Output of a DFT surrogate for real and hypothetical materials.

When amorphous Al84Si11Y5 oxide is calculated with an ML model of a learned potential, the dens. is 3.00 g/cc.